Values estimated by a neural network (not calculations).

We ran ML-HSE06 + SOC on In0.5625Al0.4375As0.6875Sb0.3125/AlSb on GaSb(001) (remark: this method failed a lab check) and found that its valence band offset of In0.5625Al0.4375As0.6875Sb0.3125 with respect to AlSb is -0.1 eV.

When the interface of InAsSb (6.25% Sb) with AlGaSb (87.5% Al), coherently strained to (001)-oriented InSb is calculated with ML-HSE06 + SOC (remark: this method failed a lab check), the valence band offset of InAs0.9375Sb0.0625 with respect to Al0.875Ga0.125Sb is 0.0 eV.

We ran ML-HSE06 + SOC on the interface of In0.25Al0.1875Ga0.5625As with InAlAs (25% In), coherently strained to (001)-oriented GaAs (remark: this method failed a lab check) and found that its valence band offset of In0.25Al0.1875Ga0.5625As with respect to In0.25Al0.75As is 0.3 eV.

When InP/Al0.5625Ga0.4375As0.375Sb0.625 on InP(001) is calculated with ML-HSE06 + SOC (remark: this method failed a lab check), the valence band offset of InP with respect to Al0.5625Ga0.4375As0.375Sb0.625 is -0.7 eV.

When the interface of InAsSb (18.75% Sb) with SiGe (87.5% Ge), coherently strained to (110)-oriented GaAs is calculated with ML-HSE06 + SOC (remark: this method failed a lab check), the valence band offset of InAs0.8125Sb0.1875 with respect to Si0.125Ge0.875 is 0.2 eV.

When the interface of In0.5Al0.3125Ga0.1875As with HgZnSe (25% Hg), coherently strained to (001)-oriented In0.4375Ga0.5625P is calculated with ML-HSE06 + SOC (remark: this method failed a lab check), the valence band offset of In0.5Al0.3125Ga0.1875As with respect to Hg0.25Zn0.75Se is 0.6 eV.

We ran ML-HSE06 + SOC on the interface of SiGe (50% Ge) with SiGe (31.25% Ge), coherently strained to (001)-oriented Ge (remark: this method failed a lab check) and found that its valence band offset of Si0.5Ge0.5 with respect to Si0.6875Ge0.3125 is 0.1 eV.

We ran ML-HSE06 + SOC on the interface of SiGe (9.375% Ge) with SiGe (81.25% Ge), coherently strained to (001)-oriented Si0.75Ge0.25 (remark: this method failed a lab check) and found that its valence band offset of Si0.90625Ge0.09375 with respect to Si0.1875Ge0.8125 is -0.7 eV.

We ran ML-HSE06 + SOC on the interface of InGaAs (50% In) with In0.25Ga0.75As0.25Sb0.75, coherently strained to (110)-oriented InP (remark: this method failed a lab check) and found that its valence band offset of In0.5Ga0.5As with respect to In0.25Ga0.75As0.25Sb0.75 is -0.8 eV.

We ran ML-HSE06 + SOC on the interface of HgCdS (50% Hg) with InGaP (87.5% In), coherently strained to (001)-oriented InP (remark: this method failed a lab check) and found that its valence band offset of Hg0.5Cd0.5S with respect to In0.875Ga0.125P is -0.5 eV.

We ran ML-HSE06 + SOC on AlAs0.375P0.625/In0.125Al0.75Ga0.125As0.625Sb0.375 on GaAs(001) (remark: this method failed a lab check) and found that its valence band offset of AlAs0.375P0.625 with respect to In0.125Al0.75Ga0.125As0.625Sb0.375 is -1.1 eV.

When In0.375Ga0.625As/Al0.0625Ga0.9375As on Ge(001) is calculated with ML-HSE06 + SOC (remark: this method failed a lab check), the valence band offset of In0.375Ga0.625As with respect to Al0.0625Ga0.9375As is 0.2 eV.

We ran ML-HSE06 + SOC on the interface of In0.5Al0.5As0.75Sb0.25 with InGaSb (6.25% In), coherently strained to (001)-oriented AlAs0.9375P0.0625 (remark: this method failed a lab check) and found that its valence band offset of In0.5Al0.5As0.75Sb0.25 with respect to In0.0625Ga0.9375Sb is -0.9 eV.

We ran ML-HSE06 + SOC on the interface of AlAsSb (37.5% Sb) with CdMgS (43.75% Cd), coherently strained to (001)-oriented GaAs0.5625Sb0.4375 (remark: this method failed a lab check) and found that its valence band offset of AlAs0.625Sb0.375 with respect to Cd0.4375Mg0.5625S is 2.0 eV.

When the interface of In0.6875Ga0.3125As0.5625P0.4375 with InGaAs (18.75% In), coherently strained to (001)-oriented GaAs0.0625P0.9375 is calculated with ML-HSE06 + SOC (remark: this method failed a lab check), the valence band offset of In0.6875Ga0.3125As0.5625P0.4375 with respect to In0.1875Ga0.8125As is -0.1 eV.

When Si0.71875Ge0.28125/Si0.75Ge0.25 on Ge(110) is calculated with ML-HSE06 + SOC (remark: this method failed a lab check), the valence band offset of Si0.71875Ge0.28125 with respect to Si0.75Ge0.25 is 0.0 eV.